| Compound | Space group | System | Method | RPBE-calculated carbon adsorption energy ΔE_C* [eV] |
|---|---|---|---|---|
| Mo3PSi5 | C2 | (001) surface plane | ML-RPBE | 1.9 |